Neural-network predictions (not simulated directly):

We ran ML-r2SCAN on a learned potential's paths on beryllium vacancy hopping in BeCaS2 (Pmc21, No. 26) (ion charge: 2, path: the easiest) and found that its diffusion barrier is 1.15 eV. We ran ML-r2SCAN on a learned potential's paths on Te_i diffusion in InSc2Te (Cmcm, No. 63) (path: the easiest) and found that its diffusion barrier is 0.73 eV. We ran ML-r2SCAN on a learned potential's paths on O migration by the interstitial mechanism in Ba5Ru2O10 (C2221) (charge: 2, path: the easiest) and found that its diffusion barrier is 0.96 eV. When oxygen vacancy hopping in RhYO3 (Pnma, No. 62) (ion charge: -2, path: the easiest) is calculated with ML-r2SCAN on a learned potential's paths, the diffusion barrier is 1.07 eV. We ran ML-r2SCAN+U on a learned potential's paths on Tl_i diffusion in VTlSi2O6 (C2/c, No. 15) (ion charge: 1, path: the easiest) and found that its diffusion barrier is 0.45 eV. We ran ML-r2SCAN+rVV10 on a learned potential's paths on Sn_i diffusion in Sn3Sr2 (Immm, No. 71) (path: the easiest) and found that its diffusion barrier is 0.23 eV. We ran ML-r2SCAN on a learned potential's paths on radium vacancy hopping in Ti8Sr2Ra3O21 (P1, No. 1) (ion charge: 2, path: the easiest) and found that its diffusion barrier is 3.07 eV. When strontium vacancy hopping in Sr3P6O6N8 (P-3, No. 147) (ion charge: 2, path: the easiest) is calculated with ML-r2SCAN on a learned potential's paths, the diffusion barrier is 2.37 eV. When O migration by the vacancy mechanism in Sb3GaO6 (Ia-3) (charge: -2, path: the easiest) is calculated with ML-HSE06 on a learned potential's paths, the diffusion barrier is 0.67 eV. We ran ML-r2SCAN on a learned potential's paths on germanium vacancy hopping in CuGeSiP3 (Cc, No. 9) (ion charge: 2, path: the easiest) and found that its diffusion barrier is 1.39 eV. When oxygen vacancy hopping in Pb2Cs3P7O21 (P-1, No. 2) (ion charge: -2, path: the easiest) is calculated with ML-HSE06 on a learned potential's paths, the diffusion barrier is 0.71 eV. When O migration by the vacancy mechanism in Y7ScO12 (C2/c) (charge: -2, path: the easiest) is calculated with ML-HSE06 on a learned potential's paths, the diffusion barrier is 0.98 eV. When magnesium vacancy hopping in MoMg3N4 (C2, No. 5) (ion charge: 2, path: the easiest) is calculated with ML-HSE06 on a learned potential's paths, the diffusion barrier is 1.22 eV. When Lu migration by the interstitial mechanism in Ba3Lu2UO9 (P-3m1) (charge: 2, path: the easiest) is calculated with ML-HSE06 on a learned potential's paths, the diffusion barrier is 1.27 eV. We ran ML-HSE06 on a learned potential's paths on Ge_i diffusion in antifluorite Ca2Ge (path: the easiest) and found that its diffusion barrier is 1.04 eV. When chlorine vacancy hopping in Eu4OCl6 (P63mc, No. 186) (ion charge: -1, path: the easiest) is calculated with ML-r2SCAN+rVV10 on a learned potential's paths, the diffusion barrier is 0.55 eV. When As migration by the vacancy mechanism in Sr3AsH10C16N5 (R-3m) (charge: 2, path: the easiest) is calculated with ML-HSE06 on a learned potential's paths, the diffusion barrier is 2.57 eV. We ran ML-r2SCAN on a learned potential's paths on nitrogen vacancy hopping in W3N2 (R-3m, No. 166) (path: the easiest) and found that its diffusion barrier is 2.69 eV. We ran ML-r2SCAN on a learned potential's paths on Sc migration by the vacancy mechanism in ScSi3N5 (P212121) (charge: 3, path: the easiest) and found that its diffusion barrier is 2.49 eV. We ran ML-r2SCAN+U on a learned potential's paths on strontium vacancy hopping in double perovskite TaInSr2O6 (ion charge: 2, path: the easiest) and found that its diffusion barrier is 2.96 eV. We ran ML-HSE06 on a learned potential's paths on Mg_i diffusion in MgTe (F-43m, No. 216) (ion charge: 2, path: the easiest) and found that its diffusion barrier is 0.75 eV. When manganese vacancy hopping in MnCoKTe2 (Cc, No. 9) (ion charge: 3, path: the easiest) is calculated with ML-r2SCAN+rVV10 on a learned potential's paths, the diffusion barrier is 0.81 eV. When O migration by the vacancy mechanism in Mg2Co6Te3Mo3O26 (P21212) (charge: -2, path: the easiest) is calculated with ML-HSE06 on a learned potential's paths, the diffusion barrier is 0.94 eV. When Ca_i diffusion in AlPt2Ca2 (C2/c, No. 15) (path: the easiest) is calculated with ML-r2SCAN on a learned potential's paths, the diffusion barrier is 0.26 eV.